Machine-learning estimates for real and hypothetical materials (not calculations)

With ML-r2SCAN on a learned potential's paths, we obtain for migration of the Na interstitial in Na3TaO4 (C2/c, #15) (ion charge: 1, path: the easiest) a migration barrier of 0.26 eV.

With ML-DFT-r2SCAN, we obtain for glassy Si0.57Sr0.3Ta0.13Ox (remark: a learned potential made the glass) a formation energy of -3.06 eV/atom.